Estimates for ideal, clean interfaces

surrogate r²SCAN+rVV10 predicts that R-3c LaCuO3(11-20) on R-3m RbYS2(10-11) (remark: this method failed a lab check: work of separation) has an ideal work of separation (W$_{sep}$) of 0.6 J/m^2.

surrogate r²SCAN+rVV10 predicts that Cmcm YGe3(010) on I-43m Ca4Al6O13(100) (remark: this method failed a lab check: work of separation) has an ideal work of separation (W$_{sep}$) of 1.52 J/m^2.

surrogate r²SCAN+rVV10 gives CuAu(101) on ZrO2(−111) (baddeleyite structure) (remark: this method failed a lab check: a work of adhesion's change between two substrates) a separation work of 0.86 J/m^2.

surrogate r²SCAN+rVV10 gives tetragonal MnIr(112) deposited on cubic RuSi(110) (remark: this method failed a lab check: work of separation) an ideal work of separation (W$_{sep}$) of 4.25 J/m^2.

surrogate r²SCAN+rVV10 gives Fm-3m HfN(100) on P63/mmc Er(0001) an ideal work of separation (W$_{sep}$) of 2.47 J/m^2.

surrogate r²SCAN+rVV10 gives orthorhombic Pd$_{2}$B(110) deposited on tetragonal ZnF$_{2}$(110) (remark: this method failed a lab check: work of separation) an ideal work of separation (W$_{sep}$) of 0.89 J/m^2.

surrogate r²SCAN+rVV10 predicts that rock-salt GdSb(100) deposited on cubic MgAu(100) has an ideal work of separation (W$_{sep}$) of 1.57 J/m^2.

surrogate r²SCAN+rVV10 gives Pt(001) on TaC(001) (rock salt structure) (remark: this method has passed no lab check, and failed one on pairs that react) a separation work of 3.64 J/m^2.